Formula  Space group  Case  Method  Remark  Transition level ε(0/−) measured from the VBM [eV]
Ba6Nb4O18Sn  R-3m  Sn-on-Nb antisite defect  ML-HSE06 hybrid DFT  further charges may be stable  0.54